Machine-learning estimates, not calculations

α-Al2O3, Fe in place of one Al atom paired with Ge at an Al site
functional: ML-estimated HSE06
complex binding energy, Fe_Al(-2) + Ge_Al(-2) → Fe_Al–Ge_Al(-4): -0.55 eV

wurtzite GaN, Ag at a Ga site next to substitutional Hf on the Ga sublattice
functional: estimated HSE06
binding energy (positive if they attract) (Fermi level at mid-gap): 1.07 eV

alpha-quartz SiO2 (P3221), Sr_Si-Zr_Si pair
functional: surrogate HSE06
neutral-state association energy: 1.13 eV

rhombohedral perovskite LaAlO3, Ca on Al's site next to Re on Al's site
functional: ML-HSE06
energy lowering upon pairing, Ca_Al(-1) + Re_Al(+4) → Ca_Al–Re_Al(+3): 0.68 eV

4H-SiC, vacant C site with Ni at a site normally held by C as its nearest neighbour
functional: ML-estimated HSE06
binding energy (Fermi level at mid-gap): 2.48 eV

wurtzite AlN, Sr at an Al site paired with an extra, interstitial C atom
functional: ML-HSE06
binding energy (attraction positive) for Sr_Al(-1) + C_i(-1) → Sr_Al–C_i(-2): 0.16 eV

C-type Y2O3, substitutional Ti on the Y site as a nearest neighbour of the Mg-on-Y substitution
functional: estimated HSE06
binding energy of the neutral pair: 3.3 eV

diamond cubic Si (Fd-3m), Sn on Si's site next to interstitial Fe
functional: estimated HSE06
stabilization energy of the pair in Sn_Si(0) + Fe_i(0) → Sn_Si–Fe_i(0): -0.01 eV

baddeleyite-type HfO2, Mg_Hf substitutional defect in the first coordination shell of the As_O substitutional defect
functional: surrogate HSE06
binding energy of the +5 complex: 3.96 eV

wurtzite BeO (P63mc), substitutional Ca on the Be sublattice paired with Cd substituting for Be
functional: ML-HSE06
binding energy of the pair in charge state 0: 0.03 eV

quartz-type GeO2, Hf substituting for Ge next to an interstitial C atom
functional: estimated HSE06
binding energy of the neutral pair: 0.72 eV

β-Ga2O3, Zr_Ga substitutional defect and interstitial C side by side
functional: surrogate HSE06
binding energy at E_F = the conduction band's bottom: 0.25 eV

hafnon, HfSiO4, first-neighbour pair formed by Se on the O sublattice and B occupying one Si site
functional: ML-estimated HSE06
complex binding energy, B_Si(-1) + Se_O(0) → B_Si–Se_O(-1): 0.87 eV

HfZrO4 (Pc), N on O's site next to Y on Zr's site, an ordered alloy
functional: ML-predicted HSE06
equilibrium binding energy at the host's own trapped hole's level: 0.31 eV

bixbyite In2O3, F on O's site next to S on O's site
functional: ML-estimated HSE06
complex binding energy, F_O(+1) + S_O(+6) → F_O–S_O(+7): -1.48 eV

2H-WSe2, Se on W's site next to interstitial H
functional: ML-predicted HSE06
defect-pair binding energy for Se_W(0) + H_i(+1) → Se_W–H_i(+1): 0.26 eV

anatase TiO2, complex of one Na atom in place of a host Ti atom and Mg substituting for Ti at nearest-neighbour separation
functional: surrogate HSE06
binding energy for E_F pinned at the conduction band's bottom: -0.6 eV

monoclinic ZrO2, Ag replacing a Zr atom paired with Ca at a Zr site
functional: estimated HSE06
energy gain upon Ag_Zr(-1) + Ca_Zr(-2) → Ag_Zr–Ca_Zr(-3): 0.29 eV

zinc-blende GaSb (F-43m), Mg on Ga's site next to a vacancy of Ga
functional: ML-estimated HSE06
binding energy for E_F pinned at mid-gap: -0.06 eV

β-Si3N4, first-neighbour pair formed by one Y atom in place of a host Si atom and a vacancy on the Si sublattice
functional: surrogate HSE06
energy released by the reaction Y_Si(-1) + v_Si(-3) → Y_Si–v_Si(-4): -0.29 eV

In0.5Ga0.5As, with In and Ga in alternate (001) planes (the real alloy is mostly random), interstitial Be atom directly beside Si substituting for As
functional: estimated HSE06
binding energy (positive if they attract) (Fermi level at mid-gap): 0.85 eV

cubic CaF2, Al at a site normally held by Ca and B at a site normally held by Ca side by side
functional: ML-HSE06
energy lowering upon pairing, Al_Ca(-1) + B_Ca(-1) → Al_Ca–B_Ca(-2): 1.49 eV

zinc-blende ZnS (F-43m), Ti_Zn substitutional defect and As at a site normally held by S side by side
functional: ML-predicted HSE06
reaction energy gain for As_S(-1) + Ti_Zn(0) → As_S–Ti_Zn(-1): 0.28 eV

SiGe, ordered as zinc blende (the real alloy is random), single Sc atom replacing Ge immediately neighbouring the P_Ge substitutional defect
functional: ML-HSE06
neutral binding energy: 1.56 eV